Surrogate-model predictions

P2_13 CoSi(111)/P6_3/mmc WS2(0001) interface by ML-r2SCAN+rVV10 (remark: this method failed a lab check: work of separation) -> work of separation (WoS) 1.41 J m-2
P6/mmm NbAu2(11-20)/P-4m2 AlInAs2(001) [zincblende (100)] interface by ML-r2SCAN+rVV10 (remark: this method failed a lab check: work of separation) -> work of separation (WoS) 1.71 J m-2
I4/mmm NbPd3(112) on P63/mmc Hf(10-10) by ML-r2SCAN+rVV10 -> work of separation (WoS) 4.24 J m-2
Fe(110) on Zr-ended CaZrO3(010) (orthorhombic perovskite structure) by ML-r2SCAN+rVV10 (remark: this method failed a lab check: a work of adhesion's change between two substrates) -> interfacial cleavage energy 1.74 J m-2
Pb(001) deposited on N-ended Ta2N(0001) by ML-r2SCAN+rVV10 (remark: this method has passed no lab check, and failed one on pairs that react) -> interfacial cleavage energy 0.8 J m-2
Pm-3m TmTl(100)/F-43m YNiSb(110) interface by ML-r2SCAN+rVV10 (remark: this method failed a lab check: work of separation) -> work of separation (WoS) 2.23 J m-2
P6_3/mmc NiSb(10-10)/I4_1md NbAs(001) interface by ML-r2SCAN+rVV10 -> work of separation (WoS) 2.64 J m-2
Pmc2_1 ScAlN2(010) [wurtzite (10-10)]/P2/c ScTaO4(010) interface by ML-r2SCAN+rVV10 -> work of separation (WoS) 1.78 J m-2
P6_3mc ZnO(10-10)/Fd-3m Si(100) interface by ML-r2SCAN+rVV10 -> work of separation (WoS) 1.6 J m-2
Fm-3m NdN(100)/Pa-3 FeS2(100) interface by ML-r2SCAN+rVV10 -> work of separation (WoS) 1.54 J m-2
R-3m Bi4Se3(0001) on P21/m In6S7(100) by ML-r2SCAN+rVV10 (remark: this method failed a lab check: work of separation) -> work of separation (WoS) 0.44 J m-2
P63/mmc Ta4AlC3(0001) on I41/amd YSi2(103) by ML-r2SCAN+rVV10 -> work of separation (WoS) 3.65 J m-2
Fm-3m NiSi2(110) on Fm-3m K2SiF6(110) by ML-r2SCAN+rVV10 (remark: this method failed a lab check: work of separation) -> work of separation (WoS) 0.28 J m-2
Fm-3m Al(110)/P6_3/mmc ZrNi3(10-11) interface by ML-r2SCAN+rVV10 -> work of separation (WoS) 4.54 J m-2
R-3m Sb(0001)/Fm-3m K2PdCl6(111) interface by ML-r2SCAN+rVV10 (remark: this method failed a lab check: work of separation) -> work of separation (WoS) 0.32 J m-2
Fd-3m MgAl2O4(111)/Ibam SiS2(100) interface by ML-r2SCAN+rVV10 -> work of separation (WoS) 0.39 J m-2